Neural-network predictions (not calculations):

When a film of cubic AgBr (100) on tetragonal Ga₂Te₅ (101) is calculated with ML-r²SCAN+rVV10 with HSE06 band edges, the valence band offset (AgBr relative to Ga₂Te₅) is -0.33 eV.
When CoAl(110) on O-ended PtCoO2(01−11) (delafossite structure) is calculated with ML-r²SCAN+rVV10 (remark: this method failed a lab check), the interfacial work of separation is 2.87 J/m2.